Estimated by a model fitted to DFT

{"compound": "Ti2O3(11-20)/Y4C5(010) interface", "method": "estimated r2SCAN+rVV10", "W_sep [J m-2]": 2}
{"compound": "Fd-3m YRh2(111) on Fm-3m Th(111)", "method": "estimated r2SCAN+rVV10", "W_sep [J m-2]": 3.5}
{"compound": "Pm-3m CsAu(110) on P-62m SrAs(10-10)", "method": "estimated r2SCAN+rVV10", "W_sep [J m-2]": 0.7}
{"compound": "NdS(100)/body-centered cubic W(100) interface", "method": "estimated r2SCAN+rVV10", "W_sep [J m-2]": 2.3}